Neither calculated nor measured, every value below is a machine-learned model's estimate of what the named method would find. Some random noise has been added.

Evaluating the neutral-pair binding energy (positive when the pair is more stable than its separate neutral parts) for monolayer MoTe2 containing Zr substituting for Te and one Bi atom in place of a host Te atom as nearest neighbours with ML-HSE06 gives 0.8 eV.
If you need the binding energy for cubic BN with Se substituting for N sitting right next to interstitial vanadium (remark: all defects neutral), ML-HSE06 gives 0.47 eV.
Method: ML-HSE06; property: binding energy (neutral pair relative to its separate neutral parts, positive if bound); structure: TiO2 (P42/mnm) with one Mo atom in place of a host Ti atom sitting right next to a single W interstitial; value: about 2.7 eV.
Note that the ML-HSE06 neutral binding energy (referenced to the two isolated neutral defects, positive if pairing is favoured) for Mn at a site normally held by La in the first coordination shell of one Ca atom in place of a host La atom in hexagonal La2O3 is 0.65 eV.
Within ML-HSE06, the association energy (energy released on pairing, with all species neutral) for the product of an extra Ti atom between lattice sites falling into a vacancy on the Al sublattice in zinc-blende AlAs comes to 5.08 eV.
In the ML-HSE06 description of an interstitial C atom and the N_i defect side by side in 3C-SiC (remark: all defects neutral), the binding energy is 1.99 eV.
Within ML-HSE06, the pair binding energy for the Mn interstitial paired with substitutional As at nearest-neighbour distance in diamond (remark: all defects neutral) comes to 1.3 eV.
For a pair of adjacent defects in 4H-SiC comprising substitutional O on the C site and a single Co atom replacing Si, the ML-HSE06 defect-pair binding energy (all species neutral, positive for attraction) is about 3.9 eV.
The ML-HSE06 number for the binding energy (drop in energy from two distant neutral defects to one neutral pair) of Ge occupying one Al site and one Bi atom in place of a host O atom on neighbouring sites in Al2O3 (C2/m) is 3.39 eV.
